Learned estimates of DFT results for materials that may not exist (not calculations).

When Ge2AsPd4Pt4 in Cmm2, #35 is calculated with ML-DFT (r2SCAN), the solar absorptance at zero transmittance is 40.9 %. We ran ML-DFT (r2SCAN) on CaAuInAl in Amm2 and found that its rms electron group velocity at E_F is 7.73 ×10⁵ m/s. When Sr7H7NO6Zn in C2/c, #15 is calculated with ML-r2SCAN + spin-orbit coupling, the coefficient α of the SOC-induced valence-band spin splitting is 0.0000 eV Å. We ran ML-DFT (r2SCAN) on La4Mn4GaSi8Pt in Cm, #8 and found that its Fermi-level spin polarization magnitude is 0.5 %.